Estimates, from a fitted model

Columns: ML-estimated thermal conductivity λ [W m⁻¹ K⁻¹]; ML-estimated enthalpy of formation [eV/atom]
Co6SiGe4 | 10.1, -0.28
KY3Ta2O10 | 1.55, -3.5
Zn0.92Be0.08Se | 6.0, -0.9
LiFe4Sb12 | 1.74, -0.12
Sm0.4Sc0.6Al3 | 47.6, -0.47
FeCuS | 3.24, -0.34
Yb2AgI3 | 0.63, -1.4
CoAsS3 | 3.48, -0.35
Al0.54In0.46As | 7.7, -0.45
NdSbSe2O [P4/nmm, No. 129] | 1.52, -1.7
Cs2SnI0.19Cl5.81 | 0.69, -1.8
AgAl5S8 | 2.33, -1.2
CrFeSb | 5.00, -0.08
Mg0.99Sr0.01PbN2Yb0.02O0.03 | 10.2, -0.15
Zr0.91Ti0.09 | 14.4, -0.06
Sc5Co2Al4 | 7.5, -0.55
CoPSe3 | 5.2, -0.31
Li3Bi2H3Cl6 [P-3m1, No. 164] | 0.70, -1.1
SrMoSe4 | 1.49, -0.9
Na2TiO3 | 2.85, -2.7
Bi0.71Sb0.29SCl | 0.79, -0.69
Nd2MgTe4 | 1.17, -1.5
Li2HfAs2O8 | 2.78, -2.3
Cs3BAs2 | 0.86, -0.47
KS7Se2Ta | 1.05, -0.64
AgEu5S8 | 1.50, -1.9
Ca0.23Sr0.77F2 | 3.61, -4.2
Sr0.97La0.03ZrO3 | 4.36, -3.7
Er3Nb4Fe3Sb3As3 | 3.31, -0.68
Pd0.5Pt0.5Te2 [P-3m1, No. 164] | 19.3, -0.30
Li2PrYF8 | 3.38, -4.0